Calculated results with some random noise added

sapphire (Al2O3), Hf_Al defect by approximate hybrid DFT (HSE06) (remark: some electrons of Hf_Al(-2) may be the host's own) => trap level Et − Ev (1-/2-) 7.69 eV